compound; symmetry; functional; density of states at the Fermi energy [per eV per atom]
Ba3La4Ag4; Immm; ML-r2SCAN meta-GGA; 1.06